Surrogate-model predictions

Si-ended W5Si3-structured Mo5Si3(110) covered by Pt(111)
functional: ML-r2SCAN+rVV10
remark: this method has passed no lab check, and failed one on pairs that react
work of separation: 4.3 J/m²

Pnma LaGaO3(100) on F-43m BeTe(100)
functional: ML-r2SCAN+rVV10
work of separation: 1.51 J/m²

cubic ScPt3(111)/hexagonal Ti(10-10)
functional: ML-r2SCAN+rVV10
work of separation: 5.13 J/m²

cubic BeTe(110)/rhombohedral IrF3(10-14)
functional: ML-r2SCAN+rVV10
work of separation: 2.27 J/m²

trigonal Ta2C(0001)/cubic YIr2(111)
functional: ML-r2SCAN+rVV10
work of separation: 4.6 J/m²

Im-3m W(100) on P42/mmc PtS(101)
functional: ML-r2SCAN+rVV10
remark: this method failed a lab check: work of separation
work of separation: 3.9 J/m²

MnP-structured NiSi(111) covered by Cu(111)
functional: ML-r2SCAN+rVV10
remark: this method has passed no lab check, and failed one on pairs that react
work of separation: 2.99 J/m²

cubic Li(111)/hexagonal TaSi2(0001)
functional: ML-r2SCAN+rVV10
work of separation: 2.17 J/m²

tetragonal NbAs(001)/hexagonal MoC(10-10)
functional: ML-r2SCAN+rVV10
work of separation: 5.17 J/m²

α-MoB-structured MoB(112) covered by Al(001)
functional: ML-r2SCAN+rVV10
remark: this method has passed no lab check, and failed one on pairs that react
work of separation: 3.15 J/m²

Ni(111) on LiCl(110) (rock salt structure)
functional: ML-r2SCAN+rVV10
remark: this method failed a lab check: a work of adhesion's change between two substrates
work of separation: 0.66 J/m²

Fm-3m ZrB12(111) on P63/mmc Zr3Al3C5(0001)
functional: ML-r2SCAN+rVV10
work of separation: 3.24 J/m²

cubic Mo3Al2C(100)/hexagonal Be(10-10)
functional: ML-r2SCAN+rVV10
work of separation: 3.64 J/m²

tetragonal HfGeO4(112)/tetragonal LuVO4(100)
functional: ML-r2SCAN+rVV10
work of separation: 1.72 J/m²

cubic SrTl(110)/cubic TlBr(110)
functional: ML-r2SCAN+rVV10
remark: this method failed a lab check: work of separation
work of separation: 1 J/m²

cubic NaF(100)/orthorhombic Cs2P3(001)
functional: ML-r2SCAN+rVV10
work of separation: 0.16 J/m²

Pm-3m SrTiO3(110) on Pmc21 InGaN2(100) [wurtzite (11-20)]
functional: ML-r2SCAN+rVV10
work of separation: 1.63 J/m²

rhombohedral RbTmO2(0001)/orthorhombic Pb3O4(110)
functional: ML-r2SCAN+rVV10
work of separation: 0.65 J/m²

orthorhombic TiGe2(010)/cubic CsF(100)
functional: ML-r2SCAN+rVV10
remark: this method failed a lab check: work of separation
work of separation: 0.29 J/m²

cubic Ir(111)/cubic HoHg(110)
functional: ML-r2SCAN+rVV10
work of separation: 3.8 J/m²

Pm-3m LaZn(110) on I4/mcm Ba3SiO5(112)
functional: ML-r2SCAN+rVV10
remark: this method failed a lab check: work of separation
work of separation: 0.83 J/m²

cubic PrB6(111)/orthorhombic LaBO3(011)
functional: ML-r2SCAN+rVV10
remark: this method failed a lab check: work of separation
work of separation: 0.9 J/m²

cubic ScSe(100)/hexagonal Co(10-10)
functional: ML-r2SCAN+rVV10
work of separation: 2.64 J/m²

cubic LaZn(100)/orthorhombic NbB(111)
functional: ML-r2SCAN+rVV10
work of separation: 3.29 J/m²